ML-HSE06 predicts that Cu2MoO4 (Fddd) has an electronic contribution to the dielectric constant of 4.57. ML-HSE06 gives F$_{8}$GaH$_{2}$Na$_{2}$ (C2/m) an electronic contribution to the dielectric constant of 1.88. ML-HSE06 predicts that RbSi(P2O7)F (P21) has an electronic contribution to the dielectric constant of 2.29. ML-r2SCAN+U and HSE06 gives Ca$_{3}$O$_{9}$V$_{2}$Zr (C2) an electronic contribution to the dielectric constant of 4.83. ML-r²SCAN predicts that Ra6Sr9U5O30 (Pban) has a clamped-ion permittivity ε$_{∞}$ computed with the r2SCAN functional of 3.80. ML-HSE06 predicts that Mg$_{2}$Te$_{3}$Zn (Cc) has an electronic contribution to the dielectric constant of 5.68. ML-HSE06 gives La$_{4}$O$_{18}$Si$_{2}$Sn$_{3}$TiY$_{2}$ (P2/c) an electronic contribution to the dielectric constant of 4.17. ML-HSE06 predicts that Mg3Cd3Ge2As3F11 (P4/nmm) has an electronic contribution to the dielectric constant of 4.45. ML-GGA-PBEsol gives K3TbF6 (P21/c) an electronic contribution to the dielectric constant of 2.09. ML-r²SCAN gives CuNa$_{3}$O$_{2}$ (P4$_{2}$/mnm) an electronic contribution to the dielectric constant of 3.16. ML-HSEsol predicts that BaMn$_{3}$S$_{4}$ (Pa$\bar{3}$) has an electronic contribution to the dielectric constant of 5.46. ML-r²SCAN gives AsKMn (P4/nmm) an electronic contribution to the dielectric constant of 7.06. ML-r2SCANh gives Ba$_{2}$Bi$_{2}$O$_{5}$ (P2$_{1}$/m) an electronic contribution to the dielectric constant of 4.04. ML-r²SCAN predicts that SSe$_{5}$W$_{3}$ (Cmc2$_{1}$) has a clamped-ion permittivity ε$_{∞}$ computed with the r2SCAN functional of 11.4. ML-HSE06 gives NaO$_{6}$SnV$_{2}$ (P$\bar{1}$) an electronic contribution to the dielectric constant of 4.41. ML-r2SCAN+U and HSE06 predicts that Hg$_{8}$Ni$_{19}$O$_{36}$Te$_{3}$ (I4/mmm) has an electronic contribution to the dielectric constant of 5.04. ML-r2SCAN and HSE06 predicts that Na2Pb2Ge2O7 (P-3) has an electronic contribution to the dielectric constant of 3.50. ML-HSE06 predicts that GdInOSe$_{2}$ (Aem2) has an electronic contribution to the dielectric constant of 6.84. ML-r²SCAN gives La7Zr5As7Pb7O38 (I41/acd) a clamped-ion permittivity ε$_{∞}$ computed with the r2SCAN functional of 4.74. ML-r2SCAN and r2SCAN+rVV10 predicts that GeS$_{3}$Si (C2/m) has an electronic contribution to the dielectric constant of 6.10. ML-r²SCAN predicts that ordered BeGe$_{0.5}$Si$_{0.5}$P$_{2}$ (I$\bar{4}$) has a clamped-ion permittivity ε$_{∞}$ computed with the r2SCAN functional of 9.2. ML-r2SCANh predicts that F$_{6}$Fr$_{2}$InK (Fm$\bar{3}$m) has an electronic contribution to the dielectric constant of 2.23. ML-HSE06 gives RbPdRuO4 (Imma) an electronic contribution to the dielectric constant of 6.42. ML-HSE06 gives ZrSi2O6 (C2) an electronic contribution to the dielectric constant of 2.52. ML-r2SCAN+rVV10 and HSE06 gives Cs$_{3}$F$_{25}$Mg$_{5}$Re$_{3}$ (P1) an electronic contribution to the dielectric constant of 2.16. ML-r2SCAN+U and HSE06 gives MnOF2 (C2/m) an electronic contribution to the dielectric constant of 2.19. ML-r²SCAN predicts that AgH$_{2}$C$_{5}$O$_{4}$ (I$\bar{4}$) has an electronic contribution to the dielectric constant of 3.12. ML-HSE06 gives Br$_{2}$Mg (R$\bar{3}$m) an electronic contribution to the dielectric constant of 3.22. ML-r²SCAN gives B$_{36}$CGe$_{9}$Mg$_{3}$ (R3m) an electronic contribution to the dielectric constant of 9.7. ML-r²SCAN predicts that BiTaO4 (I-4) has a clamped-ion permittivity ε$_{∞}$ computed with the r2SCAN functional of 3.93. ML-HSE06 gives K$_{2}$MnTe$_{2}$ (Ibam) an electronic contribution to the dielectric constant of 4.22. ML-HSE06 gives GeS$_{3}$SeSn$_{2}$ (P2$_{1}$/c) an electronic contribution to the dielectric constant of 8.1.